Estimated by a model fitted to DFT

With ML-estimated HSE06, we obtain for Ti at a Si site beside a Ge atom occupying a C site in 4H-SiC [P63mc] (remark: shallow levels aren't counted) a ε(+1/0) referenced to the valence band edge of 0.56 eV.

With ML-estimated DFT-HSE06, we obtain for a pair made of the vanadium interstitial and Sc on the Hf site in hafnium(IV) oxide [Pca2_1] (remark: shallow levels aren't counted) a (3+/2+) triple donor level above the valence band of 0.28 eV.